Values estimated by a neural network for possibly hypothetical materials (not first-principles results).

ML-DFT (r2SCAN) run on Y₃La₂Ga₃O₁₂ (1 1 0) (Ia3̄d) finished: VBM depth below vacuum = 5.0 eV
ML-r2SCAN+rVV10 with HSE06 band edges run on Al (100)–ML α-In₂Se₃ (octahedral In down) interface (remark: this method failed a lab check) finished: Ec − EF at the interface = 0.0 eV
an ML model of a learned potential run on amorphous Sb81La19 oxide finished: density = 4.8 g cm⁻³
ML-r2SCANh run on CaMg₉Ti₅NiO₂₁ (P1̄) finished: high-frequency dielectric constant = 4.0
ML-DFT (r2SCAN) run on NaSrCdAlS₄ (Pc) finished: mh* = 1.9 m_0
ML-DFT (r2SCAN) run on Th₂MgFeC₄ (P3̄) finished: free-carrier plasma frequency = 1.6 eV
ML-DFT (r2SCAN) run on Ag₂HfSiO₅ (Pnma) finished: electron effective mass m* = 0.5 m_0
ML-DFT (r2SCAN) run on Ho₂N (0001) (P3̄m1) finished: specific surface energy = 1.1 J m⁻²
ML-DFT (r2SCAN) run on Sr3Ca2O5 (Amm2) finished: modulus of elasticity in shear = 61 GPa
ML-HSE06 + SOC run on In₀.₈₁₂₅Ga₀.₁₈₇₅As₀.₈₇₅P₀.₁₂₅/InGaP (In content 87.5%) heterojunction on InP(001) (remark: this method failed a lab check) finished: conduction band offset ΔEc (positive if lower in In₀.₈₁₂₅Ga₀.₁₈₇₅As₀.₈₇₅P₀.₁₂₅) = 0.4 eV
ML-r2SCAN+U and HSE06 run on Mn₃(VO₄)₂ (P2₁/c) finished: εs = 13
ML-DFT (r2SCAN) run on Ba₂Ag₂Ni (Amm2) finished: free-carrier plasma frequency = 2.7 eV
ML-DFT-PBEsol run on TaNb₅Pt₂ (P4̄m2) finished: predicted VBM–CBM gap = 0.0 eV
ML-hybrid DFT (HSE06) run on Cs2Rb2Ba5O7 (P-3m1) finished: predicted VBM–CBM gap = 2.5 eV
ML-DFT (r2SCAN) run on Ba₃Cd₂Sn₃ (0 1 0) (Cmcm) finished: adsorption energy of H₂O calculated with the r²SCAN functional = -0.7 eV
ML-hybrid DFT (HSE06) run on NiFe₂Cl₆ (P2/m) finished: predicted VBM–CBM gap = 3.3 eV